Machine-learning estimates, not calculations

{"compound": "P6/mmm LaGa2(10-11) on Fm-3m TaC(100)", "method": "estimated r2SCAN+rVV10", "work of separation W_sep [J m⁻²]": 1.55}
{"compound": "film of CoAl(110) on LaGaO3(100)", "method": "estimated r2SCAN+rVV10", "remark": "this method failed a lab check: work of separation", "work of separation W_sep [J m⁻²]": 1.49}
{"compound": "film of Ac(111) on ZrSe2(0001)", "method": "estimated r2SCAN+rVV10", "remark": "this method failed a lab check: work of separation", "work of separation W_sep [J m⁻²]": 1.69}
{"compound": "CuPd(110) on YOF(0001) (rhombohedral oxyfluoride structure)", "method": "estimated r2SCAN+rVV10", "remark": "this method failed a lab check: a work of adhesion's change between two substrates", "work of separation W_sep [J m⁻²]": 0.54}
{"compound": "film of CdTe(100) on Na3OCl(100)", "method": "estimated r2SCAN+rVV10", "work of separation W_sep [J m⁻²]": 0.9}
{"compound": "film of TaSi2(10-10) on TbMg(100)", "method": "estimated r2SCAN+rVV10", "work of separation W_sep [J m⁻²]": 3.23}
{"compound": "film of AlO2H(100) on MgTe(10-10)", "method": "estimated r2SCAN+rVV10", "work of separation W_sep [J m⁻²]": 0.33}
{"compound": "Pnma K2SO4(001) on Cmc21 BaZnF4(110)", "method": "estimated r2SCAN+rVV10", "work of separation W_sep [J m⁻²]": 0.55}
{"compound": "film of CoSn(10-10) on ZrN(100)", "method": "estimated r2SCAN+rVV10", "work of separation W_sep [J m⁻²]": 2.39}
{"compound": "film of Mo2GaC(0001) on Pd3Te2(010)", "method": "estimated r2SCAN+rVV10", "work of separation W_sep [J m⁻²]": 3.44}
{"compound": "film of Ag2BaSnSe4(001) on K3OI(100)", "method": "estimated r2SCAN+rVV10", "work of separation W_sep [J m⁻²]": 0.82}
{"compound": "Pm-3m YAg(110) on P6/mmm TaB2(10-12)", "method": "estimated r2SCAN+rVV10", "work of separation W_sep [J m⁻²]": 3.34}
{"compound": "film of YbHg(110) on HoAs(100)", "method": "estimated r2SCAN+rVV10", "work of separation W_sep [J m⁻²]": 1.47}
{"compound": "β-NaFeO2-type LiGaO2(010)–K(110) interface", "method": "estimated r2SCAN+rVV10", "remark": "this method failed a lab check: a work of adhesion's change between two substrates", "work of separation W_sep [J m⁻²]": 0.72}
{"compound": "film of PtCoO2(0001) on Ti3Al(0001)", "method": "estimated r2SCAN+rVV10", "work of separation W_sep [J m⁻²]": 7.86}
{"compound": "R-3m TlBiS2(10-14) on P42/mnm ZnF2(101)", "method": "estimated r2SCAN+rVV10", "work of separation W_sep [J m⁻²]": 0.61}
{"compound": "film of TiB2(0001) on Ti2AlC(0001)", "method": "estimated r2SCAN+rVV10", "work of separation W_sep [J m⁻²]": 8.42}
{"compound": "film of Ni3Sn4(100) on Rh(100)", "method": "estimated r2SCAN+rVV10", "work of separation W_sep [J m⁻²]": 3.56}
{"compound": "P4/mmm PdHg(101) on P-62m SrAs(10-10)", "method": "estimated r2SCAN+rVV10", "remark": "this method failed a lab check: work of separation", "work of separation W_sep [J m⁻²]": 1.44}
{"compound": "film of V3Sn(100) on Pt2Ge3(201)", "method": "estimated r2SCAN+rVV10", "work of separation W_sep [J m⁻²]": 3.19}
{"compound": "film of Nb5Si3(101) on Cr2O3(01-12)", "method": "estimated r2SCAN+rVV10", "remark": "this method failed a lab check: work of separation", "work of separation W_sep [J m⁻²]": 2.87}
{"compound": "F-43m CdS(100) on Cmc21 Cs2Se3(010)", "method": "estimated r2SCAN+rVV10", "work of separation W_sep [J m⁻²]": 0.53}
{"compound": "film of Al(111) on PtSi(101)", "method": "estimated r2SCAN+rVV10", "work of separation W_sep [J m⁻²]": 2.57}
{"compound": "film of Pt3Te4(0001) on Sc5Si3(0001)", "method": "estimated r2SCAN+rVV10", "work of separation W_sep [J m⁻²]": 1.78}
{"compound": "film of ErMg(110) on Pd3Sn(100)", "method": "estimated r2SCAN+rVV10", "work of separation W_sep [J m⁻²]": 3.94}
{"compound": "film of RuO2(100) on LaGaO3(001)", "method": "estimated r2SCAN+rVV10", "remark": "this method failed a lab check: work of separation", "work of separation W_sep [J m⁻²]": 2.39}
{"compound": "film of Bi(01-12) on TiAl3(112)", "method": "estimated r2SCAN+rVV10", "work of separation W_sep [J m⁻²]": 1.52}
{"compound": "P63/mmc V2AlC(10-10) on Fm-3m InTe(111)", "method": "estimated r2SCAN+rVV10", "work of separation W_sep [J m⁻²]": 1.07}
{"compound": "film of Nb3Sn(111) on TiSi(001)", "method": "estimated r2SCAN+rVV10", "work of separation W_sep [J m⁻²]": 3.54}
{"compound": "film of TiTc(111) on TeO2(110)", "method": "estimated r2SCAN+rVV10", "remark": "this method failed a lab check: work of separation", "work of separation W_sep [J m⁻²]": 4.72}
{"compound": "film of HfTe3(001) on LiF(100)", "method": "estimated r2SCAN+rVV10", "remark": "this method failed a lab check: work of separation", "work of separation W_sep [J m⁻²]": 0.23}
{"compound": "I4/m Ga2Te5(100) on I-42d CaGeN2(110)", "method": "estimated r2SCAN+rVV10", "work of separation W_sep [J m⁻²]": 0.61}